# Approximate values from a learned model for known or invented materials

Calculations on a Mg substitutional on La (MgLa) in monoclinic La$_{2}$InAlO$_{6}$ in No. 14 with ML-r2SCAN with HSE06 band edges (remark: further charges may be stable) yield a charge-state transition level (0/-) referenced to the VBM of 0.83 eV.

Calculations on a H interstitial (H$_\text{i}$) in orthorhombic Dy$_{2}$Mo$_{3}$O$_{12}$ in No. 60 with ML-r2SCAN with HSE06 band edges (remark: further charges may be stable; 4f levels left out) yield a charge-state transition level (0/-) referenced to the VBM of 4.96 eV.

With ML-HSE06, we obtain for As on Te's site in MgTe in F-43m (remark: further charges may be stable) a charge-state transition level (0/-) referenced to the VBM of 1.01 eV.

With ML-r2SCAN+rVV10 with HSE06 band edges, we obtain for Si on Al's site in In3AlAs4 in P-43m (remark: further charges may be stable) a charge-state transition level (0/-) referenced to the VBM of 1.41 eV.